Calculated results with some random noise added

## bixbyite In2O3, Ge_In–Mo_In complex
approximate HSE results
binding energy (positive if they attract) (between neutral defects): -0.28 eV

## beta-Si3N4, C_Si–V_N complex
approximate HSE results
remark: C_Si–v_N can rearrange into a lower defect
binding energy (positive if they attract) (between neutral defects): 2.35 eV

## monoclinic HfO2 in No. 14, Sr_Hf–Ta_Hf complex
approximate HSE results
binding energy (positive if they attract) (Sr_Hf(-2) + Ta_Hf(0) → Sr_Hf–Ta_Hf(-2)): 0.04 eV

## α-quartz SiO2 in P3221, N on O's site next to S on O's site
approximate HSE results
binding energy (positive if they attract) (N_O(-1) + S_O(0) → N_O–S_O(-1)): 0.46 eV

## sinoite (Si2N2O), V_O–H_i complex
approximate HSE results
remark: the atom fills the vacancy
binding energy (positive if they attract) (v_O(0) + H_i(+1) → v_O–H_i(+1)): 0.79 eV

## wurtzite AlN in No. 186, C_N–Si_Al complex
approximate HSE results
binding energy (positive if they attract) (C_N(-1) + Si_Al(+1) → C_N–Si_Al(0)): 1.06 eV

## wurtzite GaN, Mg_Ga–F_i complex
approximate HSE results
remark: Mg_Ga–F_i can rearrange into a lower defect; F_i can rearrange into a lower defect
binding energy (positive if they attract) (Mg_Ga(-1) + F_i(+1) → Mg_Ga–F_i(0)): 1.32 eV

## 4H-SiC, complex formed by vanadium on the Si site and a C vacancy
approximate HSE results
binding energy (positive if they attract) (vanadium_Si(0) + v_C(+2) → vanadium_Si–v_C(+2)): 0.44 eV

## BN in F-43m, vacancy of B next to a vacancy of N
approximate HSE results
remark: v_N can rearrange into a lower defect
binding energy (positive if they attract) (v_B(-1) + v_N(+1) → v_B–v_N(0)): 2.88 eV

## monoclinic InGaZnO4 in No. 10, Li_Zn–F_i complex, chemically ordered alloy
approximate HSE results
remark: Li_Zn–F_i can rearrange into a lower defect; F_i can rearrange into a lower defect
binding energy (positive if they attract) (Li_Zn(-1) + F_i(-1) → Li_Zn–F_i(-2)): -0.62 eV

## cubic Y2O3 in Ia-3, Hf on Y's site next to Zr on Y's site
approximate HSE results
binding energy (positive if they attract) (Hf_Y(+1) + Zr_Y(0) → Hf_Y–Zr_Y(+1)): -0.38 eV

## diamond-cubic Ge, As_Ge–N_Ge complex
approximate HSE results
binding energy (positive if they attract) (As_Ge(+1) + N_Ge(-1) → As_Ge–N_Ge(0)): 1.01 eV